Estimates for ideal, clean interfaces

[surrogate r²SCAN+rVV10] Pm-3m TiRu(111) on Cmcm ZrSi2(021): W_sep = 4.6 J/m2
[surrogate r²SCAN+rVV10] Pm-3m BaNbO3(111) deposited on P63/mmc K3P(10-10) (remark: this method failed a lab check: work of separation): W_sep = 1.17 J/m2
[surrogate r²SCAN+rVV10] P6/mmm YSi2(11-20) on P63/mmc Mg3BN3(10-10) (remark: this method failed a lab check: work of separation): W_sep = 1.2 J/m2
[surrogate r²SCAN+rVV10] Fe(110) deposited on Si-terminated Mo3Si(110) (remark: this method has passed no lab check, and failed one on pairs that react): W_sep = 4.16 J/m2
[surrogate r²SCAN+rVV10] I4/mmm Hf3Te2(001) deposited on Pnma Ca2Ge(001) (remark: this method failed a lab check: work of separation): W_sep = 0.69 J/m2
[surrogate r²SCAN+rVV10] P212121 KAs(001) deposited on F-43m ScPdSb(110): W_sep = 0.81 J/m2
[surrogate r²SCAN+rVV10] Pnnm PtGe2(110) on Pm-3m YZn(111): W_sep = 3.07 J/m2
[surrogate r²SCAN+rVV10] Pm-3m ScAl3(110) deposited on Fd-3m ZnCr2O4(110) (remark: this method failed a lab check: work of separation): W_sep = 2.77 J/m2